* trigonal PaCdFeIrPt₄N₄ (P3): ML-DFT-r2SCAN predicted bandgap 0.00 eV
* monolayer ZrS3 on TiTe2: ML-r2SCAN+rVV10 unrelaxed W_sep 0.28 J/m²
* crystalline MoPd deposited on amorphous HfSiO₄, with 2 interfacial O atoms per nm²: ML-DFT-r2SCAN (remark: a learned potential made the glass) rigid work of separation 1.43 J/m²
* a-B₁₀C₂Fe₈₈: ML-DFT-r2SCAN (remark: a learned potential made the glass) E_form 0.10 eV per atom
* monolayer PtTe₂ contacted by Sb(0001): ML-r2SCAN+rVV10 unrelaxed W_sep 0.31 J/m²
* PtRh deposited on amorphous SiO₂: ML-DFT-r2SCAN (remark: a learned potential made the glass; this method failed a lab check) Φ_m,eff 4.90 eV
* film of MgF₂(100) on BaSiN₂(010): ML-r2SCAN+rVV10 with HSE06 band edges band offset VBM(MgF₂) − VBM(BaSiN₂) -7.25 eV
* (101̄0) hexagonal Fe₂GaTe surface (P6̄2m): ML-r2SCAN+rVV10 vacuum work function 4.48 eV
* (021) orthorhombic SbSe₃ surface (Cmcm): ML-r2SCAN+rVV10 vacuum work function 5.10 eV
* orthorhombic Mg₈Pt₂Ga (Pmm2): ML-DFT-r2SCAN plasma frequency 5.11 eV
* amorphous LuInO3 on monolayer MoTe2: ML-r2SCAN with hybrid band edges (remark: a learned potential made the glass; this method failed a lab check) conduction band offset (LuInO₃ relative to MoTe₂) 0.51 eV
* non-crystalline SiLaOxNy (Si:La = 77:23, O:N = 93:7): ML-DFT-r2SCAN (remark: a learned potential made the glass) E_form -2.95 eV per atom
* triclinic GdTa₂PaO₈ (P1̄): ML-DFT-HSE06 predicted bandgap 0.96 eV
* amorphous AlGaO3 on Ge: ML-r2SCAN with hybrid band edges (remark: a learned potential made the glass; this method failed a lab check) conduction band offset (AlGaO₃ relative to Ge) 1.29 eV
* monoclinic C₂₃H₁₅BrO (P2₁): ML-r2SCAN+rVV10 effective hole mass 8.4 m_e
* Ru5Co3 (Pmm2), (001) surface: ML-BEEF-vdW, on RPBE's structures energy of adsorption E_ad of sulfur at the BEEF-vdW level -2.33 eV
* cubic Ca₄As₂Te (Fd3̄m): ML-DFT-HSE06 predicted bandgap 2.26 eV
* NbAl₃ contact to AlN(101̄0): ML-DFT-r2SCAN interfacial energy 2.34 J/m²
* orthorhombic AgAlTeSe (I2₁2₁2₁), Sr_Ag: ML-r2SCAN+rVV10 with HSE06 band edges (remark: further charges may be stable) donor level (0/+) above E_v 2.02 eV
* monoclinic Li₄P₂S₇ (C2/c), Mn_Li, in the growth that favours it most: ML-r2SCAN with HSE06 band edges (remark: further charges may be stable) formation energy (E_F = E_g/2) 0.89 eV
* tetragonal Mg₂CuF₆ (I4/mmm): ML-r2SCAN and HSE06 ε_s 5.85
* (0001) rhombohedral AgSb₂Te₄ surface (R3̄m): ML-RPBE RPBE E_ad(CO) 0.02 eV
* cubic Ta₂ZrSn (Fm3̄m), Sn/Zr site exchange, charge: 0: ML-DFT-r2SCAN swap energy ΔE_swap for two nearby atoms 0.67 eV
* trigonal Hf₂Ta₃Ti₄Nb₂VC₁₂ (P3m1): ML-DFT-r2SCAN plasma frequency 3.34 eV
* interface of In₀.₁₂₅Al₀.₈₇₅As₀.₅₆₂₅P₀.₄₃₇₅ with InₓAl₁₋ₓP (x = 0.75), strained to GaAs (110): ML-HSE06+SOC (remark: this method failed a lab check) band offset CBM(In₀.₇₅Al₀.₂₅P) − CBM(In₀.₁₂₅Al₀.₈₇₅As₀.₅₆₂₅P₀.₄₃₇₅) 0.09 eV
* monoclinic C₅H₉N₂O₄P (P2₁): ML-r2SCAN+rVV10 electron effective mass 7.1 m_e
* Th2AgZnP2 (Pmm2), neutral Zn vacancy, Zn-rich: ML-r2SCAN+rVV10 formation energy 1.11 eV
* (101) orthorhombic YPd₂Ga surface (Pnma): ML-DFT-r2SCAN vacuum work function 3.18 eV
* tetragonal PbO (P4/nmm), C_O: ML-r2SCAN+rVV10 with HSE06 band edges (remark: further charges may be stable) donor level (0/+) above E_v 0.98 eV
* non-crystalline Ga₂₄Sb₁₆Se₄₀Te₂₀: ML-DFT-r2SCAN (remark: a learned potential made the glass) static relative permittivity 20.0
* non-crystalline AlMgOxNy (Al:Mg = 65:35, O:N = 70:30): ML-r2SCAN with HSE06's shift (remark: a learned potential made the glass; this method failed a lab check) predicted E_Tauc 4.03 eV
* interface of GaAs₁₋ₓSbₓ (x = 0.3125) with In₀.₃₁₂₅Ga₀.₆₈₇₅As₀.₈₁₂₅P₀.₁₈₇₅, strained to InAs (001): ML-HSE06+SOC (remark: this method failed a lab check) band offset CBM(In₀.₃₁₂₅Ga₀.₆₈₇₅As₀.₈₁₂₅P₀.₁₈₇₅) − CBM(GaAs₀.₆₈₇₅Sb₀.₃₁₂₅) -0.12 eV